Output of a DFT surrogate (not calculations):

We ran ML-RPBE on a (010) slab of PbZnO3 (Pnma, No. 62) and found that its RPBE adsorption energy of H is -1.54 eV.

We ran ML-RPBE on a (010) slab of Zn2GaSi4MoRh3 (P2, No. 3) and found that its RPBE adsorption energy of N is 0.14 eV.

We ran ML-r²SCAN on a (001) slab of Ca3B7C11 (Amm2, No. 38) and found that its r²SCAN ΔE_ads(Cl) is -2.74 eV.

When the (10-17) surface of Cr12BiAs2Au16Se8 (R-3m) is calculated with ML-RPBE, the RPBE adsorption energy of O is 0.15 eV.

We ran ML-r²SCAN on a (111) slab of Sc2PS (P4/mmm, No. 123) and found that its adsorption energy of CO calculated with the r²SCAN functional is -0.75 eV.

When a (001) slab of LiCa3Sn3 (C2/m, No. 12) is calculated with ML-r²SCAN, the r²SCAN ΔE_ads(F) is -2.41 eV.

We ran an ML model of the study of adsorption in HSE06 (starting from r2SCAN's structures) on a (112) slab of Ni3BiN (I4/mmm, No. 139) and found that its O adsorption energy (HSE06) is 0.84 eV.

When a (11-22) slab of Nb4SnB2P (P-6m2, No. 187) is calculated with ML-r²SCAN, the r²SCAN ΔE_ads(F) is -2.26 eV.

We ran ML-RPBE on a (100) slab of RhIrZnSn (F-43m, No. 216) and found that its RPBE adsorption energy of C is 2.84 eV.

When a (100) slab of Ti2SiMo8AsW8 (Cmmm, No. 65) is calculated with ML-RPBE, the RPBE-calculated adsorption energy E_ads for OH is -1.25 eV.

We ran ML-RPBE on a (001) slab of Co4Sb (P2/m, No. 10) and found that its RPBE-calculated adsorption energy E_ads for COOH is 0.10 eV.

We ran ML-RPBE on a (001) slab of AcZnSbO5 (C2/c, No. 15) and found that its RPBE adsorption energy of H is -0.18 eV.

We ran ML-BEEF-vdW, on RPBE's structures on the (111) surface of Ti2CuAuSn2 (P-4m2) and found that its energy of adsorption Ead of hydrogen at the BEEF-vdW level is -0.52 eV.

When a (01-18) slab of ilmenite-type MgIrO3 is calculated with an ML model of the study of adsorption in HSE06 (starting from r2SCAN's structures), the HSE06 adsorption energy of CO is -2.30 eV.

When the (001) surface of Lu3B4 (Immm) is calculated with ML-r²SCAN, the r²SCAN ΔE_ads(O) is -3.08 eV.

We ran ML-RPBE on a (114) slab of NbVPd4 (Pmmm, No. 47) and found that its RPBE adsorption energy of S is -2.24 eV.

We ran ML-RPBE on a (100) slab of AlNb2O3 (P4/mmm, No. 123) and found that its RPBE adsorption energy of N is -1.74 eV.

When a (011) slab of FeV2C3 (Immm, No. 71) is calculated with ML-RPBE, the RPBE adsorption energy of H is -0.30 eV.

We ran ML-r²SCAN on a (0001) slab of ScHf2Al3Ge5 (P6_3/mmc, No. 194) and found that its r²SCAN ΔE_ads(C) is 3.05 eV.

We ran ML-RPBE on a (10-10) slab of Re3CN (P6_3/mmc, No. 194) and found that its RPBE-calculated adsorption energy E_ads for CH3 is -0.04 eV.

When a (111) slab of TiNiRh2 (P4/mmm, No. 123) is calculated with ML-RPBE, the RPBE adsorption energy of O is -0.59 eV.

We ran an ML model of the study of adsorption in HSE06 (starting from r2SCAN's structures) on a (11-3) slab of MgZnSb4Te3O14 (Cm, No. 8) and found that its HSE06 adsorption energy of OH is 1.36 eV.

We ran an ML model of the study of adsorption in HSE06 (starting from r2SCAN's structures) on the (210) surface of BaFeSi (Pnma) and found that its O adsorption energy (HSE06) is -1.48 eV.

We ran ML-RPBE on a (010) slab of WSi12As6 (P-1, No. 2) and found that its RPBE adsorption energy of H is -0.37 eV.

When a (221) slab of GaTa3N4 (Pm-3m, No. 221) is calculated with ML-r²SCAN, the r²SCAN ΔE_ads(N) is -0.54 eV.

When a (010) slab of HfMoSb4 (Cm, No. 8) is calculated with an ML model of the study of adsorption in HSE06+D4 (starting from r2SCAN's structures), the HSE06-D4 Ead of H is -1.19 eV.

We ran ML-r²SCAN on a (103) slab of TbMg2Ge2 (I4/mmm, No. 139) and found that its adsorption energy of CO calculated with the r²SCAN functional is -0.78 eV.

We ran ML-RPBE on a (110) slab of Ti4AuC2 (Cmcm, No. 63) and found that its RPBE adsorption energy of H is -0.89 eV.

When a (100) slab of LiTi3Te6 (Cm, No. 8) is calculated with ML-RPBE, the RPBE adsorption energy of O is -0.10 eV.

When the (111) surface of CeCrC2 (Amm2) is calculated with ML-r²SCAN, the adsorption energy of NH3 calculated with the r²SCAN functional is -1.13 eV.

When a (001) slab of GaHfTe (P4/nmm, No. 129) is calculated with an ML model of the study of adsorption in HSE06+D4 (starting from r2SCAN's structures), the HSE06-D4 Ead of Cl is -0.27 eV.

We ran an ML model of the study of adsorption in HSE06 (starting from r2SCAN+rVV10's structures) on a (001) slab of ZrCoSi2 (Cmcm, No. 63) and found that its S adsorption energy (HSE06) is -2.18 eV.